These calculated values have been blurred a little, so none is exact

## wurtzite GaN (P6₃mc), pair made of an indium-on-gallium substitution and a beryllium-on-gallium substitution
approximate HSE results
binding energy (positive if they attract) (Fermi level at mid-gap): -0.12 eV

## NiSi (Pnma), Pd migration by the vacancy mechanism, orthorhombic, on Ni's site, paired with a vacancy of Ni
approximate r²SCAN results
migration barrier (in all three dimensions): 2.52 eV

## alpha-quartz SiO₂, pair made of a potassium interstitial defect and a carbon-on-oxygen substitution
approximate HSE results
binding energy (positive if they attract) (C_O(-2) + K_i(+1) → C_O–K_i(-1)): 3.37 eV

## zinc-blende GaAs (F-43m), N on As's site next to Te on As's site
approximate HSE results
binding energy (positive if they attract) (between neutral defects): 0.5 eV

## diamond cubic Si (Fd-3m), Sb on Si's site next to Sn on Si's site
approximate HSE results
binding energy (positive if they attract) (between neutral defects): -0.2 eV

## HfZrO4 (Pc), Ta on Hf's site next to interstitial H, an ordered alloy
approximate HSE results
binding energy (positive if they attract) (between neutral defects): 2.13 eV

## w-AlN, pair made of a vacancy on the nitrogen sublattice and a carbon-on-nitrogen substitution
approximate HSE results
transition level above valence band (-1/-2): 5.39 eV

## α-Al₂O₃, pair made of an yttrium-on-aluminum substitution and a hafnium-on-aluminum substitution
approximate HSE results
remark: some electrons of Hf_Al–Y_Al(-2) may be the host's own; some electrons of Hf_Al–Y_Al(-3) may be the host's own
transition level above valence band (-2/-3): 7.78 eV

## wurtzite BeO, tantalum diffusing interstitially, net charge +5
approximate r²SCAN results
remark: r2SCAN's barrier changed by +0.32 eV from the smaller supercell to the larger, so it may not be converged in the cell's size; In r2SCAN another form that isn't compact lies up to 0.2 eV below the one that the barrier counts from
migration barrier (within the (0 0 1) plane): 2.09 eV

## 4H-SiC (P6₃mc), pair made of a vacancy on the silicon sublattice and a magnesium-on-silicon substitution
approximate HSE results
remark: Mg_Si–v_Si(-4) may not be converged; Mg_Si–v_Si can rearrange into a lower defect; v_Si can rearrange into a lower defect
binding energy (positive if they attract) (Mg_Si(-2) + v_Si(-2) → Mg_Si–v_Si(-4)): -1.6 eV

## monoclinic HfO₂ (P2₁/c), pair made of a tin-on-hafnium substitution and a nitrogen-on-oxygen substitution
approximate HSE results
remark: some electrons of N_O–Sn_Hf(-3) may be the host's own
transition level above valence band (-1/-3): 5.15 eV

## ZrO2 (P21/c), Sn migration by the interstitial mechanism, monoclinic, charge 0
approximate r²SCAN results
migration barrier (along [1 0 1]): 2.36 eV